In(110)/CoSn(20-21) junction, coincidence cell 4 | ML-r2SCAN+rVV10 (remark: this method failed a lab check) | work of separation 1.89 J/m²
MnP-type PtSi(210)–Pt(001) interface | ML-r2SCAN+rVV10 (remark: this method failed a lab check) | work of separation 3.87 J/m²
RhCu22Au4 (space group F-43m) | ML-DFT (r2SCAN) | bulk modulus 166 GPa
a-Si-Ta-O-N (cation ratio Si:Ta = 94:6, N/(N+O) = 0.37) | ML-DFT (r2SCAN) (remark: a learned potential made the glass) | estimated gap with tail states 2.60 eV
Imm2 Cu2SnTe3(010) on P-3m1 La2O3(0001) | ML-r2SCAN+rVV10 with HSE06 band edges (remark: this method failed a lab check) | electron barrier 2.85 eV
Mg3FeSi2O8 (space group Pmn21) | ML-hybrid DFT (HSE06) | electronic permittivity 2.88
Pb8Pt(SiC4N4)7(CN)4 (space group Cmmm) | ML-DFT (r2SCAN) | estimated band gap 2.23 eV
In0.3125Ga0.6875P/In0.5Ga0.5As on Ge(110) | ML-HSE06+SOC (remark: this method failed a lab check) | electron barrier from the first layer into the second -0.51 eV